Approximate values: calculated results with some random noise added.

What does approximate HSE06 give for the metastable transition level above valence band (-2/-3) of C on Al's site next to Ga on Al's site in alpha-Al2O3 (R-3c)? 6.1 eV.
Estimated transition level above valence band (0/-2) for a H_i-H_i pair in theta-Al2O3 (approximate PBE0): about 5.09 eV.
The segregation energy from the bulk obtained with approximate r2SCAN (VASP, unrelaxed, k points: 2) for the S-on-Ge substitutional defect in the amorphous Ti0.62(Si,Ge)0.38 overlayer on Si0.5Ge0.5 (contact sample 4, site 6, neighbouring atoms: 7 Ti and 2 Si) is -2.7 eV.
The binding energy (positive if they attract) (v_Te(0) + H_i(-1) → v_Te–H_i(-1)) obtained with approximate HSE06 for a vacancy of Te next to interstitial H in zinc-blende CdTe (F-43m) is about 1.5 eV.
According to approximate r²SCAN, the migration barrier (in all three dimensions) for gold interstitial migration in garnet Al5Y3O12 (+1 charge state) equals about 0.8 eV.
The approximate HSE06 result for the conduction band offset (In0.5Al0.5P less In0.5Ga0.5P) of the interface between In0.5Al0.5P and the In0.5Ga0.5P(001) substrate is 0.27 eV.
The table lists the approximate HSE06 metastable transition level below conduction band (+1/0) for a S_O-N_O pair in monoclinic HfO2 (P2_1/c) (remark: a level of N_O–S_O may be missing) as about 2.13 eV.
For a system consisting of vacancy-assisted diffusion of substitutional carbon on oxygen sites in tetragonal TiSrO3 (neutral), the approximate r²SCAN top of the highest hop in which the guest moves is 2.10 eV.
For the Cd-for-Ga or Cd-for-In substitution at the heterointerface of In0.5Ga0.5P on (001)-oriented GaAs (1.56×10¹⁴/cm²), the approximate HSE06 segregation energy (from the interior of GaAs) is -0.09 eV.
If you need the hole barrier from the lower sheet into the upper for a Cu2WS4/WTe2 heterobilayer (remark: this method failed a lab check: barrier for holes), approximate r2SCAN+rVV10 with HSE06 band edges gives about 1.0 eV.
For reference, the approximate r²SCAN partition energy (inside Al0.5Ga0.5As less inside GaAs) for the Sn-for-Al or Sn-for-Ga substitution at the heterointerface of Al0.5Ga0.5As on (001)-oriented GaAs (1.56×10¹⁴/cm²) is -0.07 eV.
Estimated transition level above valence band (-1/-2) for Si on Ga's site next to a vacancy of In in InGaZnO4 (P2/m, an ordered alloy) (remark: Si_Ga–v_In can rearrange into a lower defect) (approximate HSE06): 1.58 eV.
Checked the approximate HSE06 energy relative to the main interface site (in place of Ga, in the interior of GaAs) for the Be-for-Al or Be-for-Ga substitution at the heterointerface of Al0.25Ga0.75As on (001)-oriented GaAs (1.56×10¹⁴/cm²) and got about 0.0 eV.
